* Sr5Y2B4S14 [Pnma], Zr on Y's site: ML-DD-RSH-CAM (remark: further charges may be stable) (+/0) thermodynamic transition level above the valence band edge 2.57 eV
* Zn2GeSiN4 [I-4, no. 82], V_N: ML-DD-RSH-CAM (remark: further charges may be stable) (+/0) thermodynamic transition level above the valence band edge 3.60 eV
* Ag2In2TeSe3 [C2, no. 5], Sc_In: ML-r²SCAN+rVV10 with HSE06 band edges (remark: further charges may be stable) (+/0) thermodynamic transition level above the valence band edge 0.01 eV
* CuGa2AsSe2 [I-4m2, no. 119], Au_Cu: ML-r²SCAN with HSE06 band edges (remark: further charges may be stable) (+/0) thermodynamic transition level above the valence band edge 0.45 eV
* RuMo2Se4 [P-1, no. 2], F_Se: ML-HSE (remark: further charges may be stable) (+/0) thermodynamic transition level above the valence band edge 0.74 eV
* InSiP3 [Pnma, no. 62], O_P: ML-DD-RSH-CAM (remark: further charges may be stable) (+/0) thermodynamic transition level above the valence band edge 0.40 eV
* Ru3Al2Si3 [P-1], Dy on Ru's site: ML-r²SCAN with HSE06 band edges (remark: further charges may be stable; 4f levels left out) (+/0) thermodynamic transition level above the valence band edge 0.19 eV
* vanadium(V) oxide (V2O5) [Cc, no. 9], Mn_V: ML-HSE (remark: further charges may be stable) (+/0) thermodynamic transition level above the valence band edge 1.11 eV
* Mg4Cd2Se3S3 [C2/m, no. 12], V_Se: ML-HSE (remark: further charges may be stable) (+/0) thermodynamic transition level above the valence band edge 1.61 eV
* Ca15BeSi7N20 [P21, no. 4], C_N: ML-r²SCAN with HSE06 band edges (remark: further charges may be stable) (+/0) thermodynamic transition level above the valence band edge 0.19 eV
* Sr2ZnO3 [Pnma, no. 62], Cl_O: ML-HSE (remark: further charges may be stable) (+/0) thermodynamic transition level above the valence band edge 4.33 eV
* sodium orthoplumbate (Na4PbO4) [P-1, no. 2], Cl_O: ML-HSE (remark: further charges may be stable) (+/0) thermodynamic transition level above the valence band edge 2.42 eV
* Ag3NbO4 [I-43m, no. 217], Sr_Ag: ML-HSE (remark: further charges may be stable) (+/0) thermodynamic transition level above the valence band edge 2.08 eV
* LuYO2(O2) [Cm, no. 8], N_O: ML-DD-RSH-CAM (remark: further charges may be stable) (+/0) thermodynamic transition level above the valence band edge 3.08 eV
* RuAsS [P21/c, no. 14], V_As: ML-DD-RSH-CAM (remark: further charges may be stable) (+/0) thermodynamic transition level above the valence band edge 0.31 eV
* KGaCr2O8 [C2/m, no. 12], V_O: ML-r²SCAN with HSE06 band edges (remark: further charges may be stable) (+/0) thermodynamic transition level above the valence band edge 3.36 eV